Properties predicted by machine learning.

[ML-r²SCAN+rVV10] orthorhombic SrBi2Ta2O9 (100) covered by cubic Mg2Si (111): interface dipole = -1.98 eV
[ML-r²SCAN+rVV10] I-42m Zr3GeO8(101) on Fm-3m YN(100): interface dipole = 0.84 eV
[ML-r²SCAN+rVV10] monoclinic Mg3P2O8 (011) covered by tetragonal RuO2 (110): interface dipole = -0.91 eV
[ML-r²SCAN+rVV10] C2/m Ga2O3(100) on Fddd Sc2Se3(001): interface dipole = -0.32 eV
[ML-r²SCAN+rVV10] tetragonal Bi2O2Se (103) covered by orthorhombic Co2Si (001): interface dipole = 0.64 eV
[ML-r²SCAN+rVV10] Pnma HfSi(001) on Pnma Ca3AsN(100): interface dipole = 2.31 eV
[ML-r²SCAN+rVV10] rhombohedral AgInO2 (01-12) covered by cubic Pt (110): interface dipole = 0.51 eV
[ML-r²SCAN+rVV10] cubic Si (111) covered by tetragonal BaO2 (001): interface dipole = -0.22 eV
[ML-r²SCAN+rVV10] cubic SiC2N4 (100) covered by hexagonal LaSeF (10-10): interface dipole = -2.10 eV
[ML-r²SCAN+rVV10] orthorhombic Ba2PdF6 (100) covered by trigonal BaMg2Sb2 (0001): interface dipole = -0.41 eV
[ML-r²SCAN+rVV10] tetragonal SrMoO4 (001) covered by cubic Pb (100): interface dipole = 0.10 eV
[ML-r²SCAN+rVV10] orthorhombic Au2O3 (010) covered by hexagonal BaAgP (10-10): interface dipole = -2.61 eV